Predictions of a model fitted to DFT for materials that may not exist (not first-principles results):

Compound, Symmetry, Case, Method, Electron work function [eV]
Ta2CoB2, P4/mbm, (100) surface, ML-r2SCAN, 4.5
Ge3N4W(010), Pmc21, -, ML-r2SCAN, 4.8
intermetallic Sc2Ru3Al(0001), P63/mmc, -, ML-r2SCAN, 3.4
intermetallic Sc2Cu3Ru(110), C2/m, -, ML-r2SCAN, 3.5
intermetallic CaYPt(201), Pnma, -, ML-r2SCAN, 2.9
Ba5BiS6 (barium bismuth sulfide), C2/m, (131) slab, ML-r2SCAN+rVV10, 3.4
Cr2WN3, Imm2, (010) surface, ML-r2SCAN, 4.0
intermetallic Pd6Pt5Sn(101), Cmmm, -, ML-r2SCAN, 5.1
intermetallic Pr3Ni4Ga4(110), Immm, -, ML-r2SCAN, 3.1
FeLa3Ni15Si6Sr3(201), C2/m, -, ML-PBEsol, 3.2
intermetallic TaGa2(511), Cmmm, -, ML-r2SCAN, 4.4
Cr2Pd5Zn, R-3m, (10-14) surface, ML-r2SCAN, 4.4